Neural-network predictions for real and hypothetical materials (not first-principles results):

When Mg20Cu3Pd10Pt2 in Cm is calculated with ML-r²SCAN, the ΔEf is -0.53 eV atom⁻¹. When Dy2Pd4Ga3 in Cmce is calculated with ML-r²SCAN, the ΔEf is -0.88 eV atom⁻¹. We ran ML-r²SCAN+U on Rb4CaP2 in #166 and found that its ΔEf is -0.61 eV atom⁻¹. We ran ML-r²SCAN on Ba3AlIn2F15 in #6 and found that its ΔEf is -3.63 eV atom⁻¹. We ran ML-r²SCAN+rVV10 on VO2Br in #54 and found that its ΔEf is -2.01 eV atom⁻¹. We ran ML-r²SCAN on Ho2Ir2Sn in #127 and found that its ΔEf is -0.88 eV atom⁻¹. When ordered CrSeBr0.5Cl0.5 in #25 is calculated with ML-r²SCAN+rVV10, the ΔEf is -1.05 eV atom⁻¹. We ran ML-r²SCAN+U on B3VO7 in #160 and found that its ΔEf is -2.45 eV atom⁻¹.